Estimates, from a fitted model

For each compound: ML-estimated formation energy [eV atom⁻¹]; ML-estimated shear modulus μ [GPa]; ML-estimated total thermal conductivity [W m⁻¹ K⁻¹]; ML-estimated Young's modulus [GPa]; ML-estimated volume per atom [Å³]
Os4Zr2Br2O11: -1.77 39.2 5.4 102 14.71
YBrO: -3.31 27.1 3.88 66 20.2
K10Pd3W2Br12Cl12: -1.45 7.1 0.500 18.8 29.5
C3Pt: 0.41 63 31.8 153 12.07
potassium cesium chloride KCsCl3: -1.91 4.99 0.74 12.9 34.7
manganese zinc nitride Mn2ZnN2: -0.39 71 8.0 181 11.38
thulium ruthenium oxide Tm2Ru2O7: -2.52 85 3.56 222 11.65
Re3As4: -0.15 98 9.9 247 16.43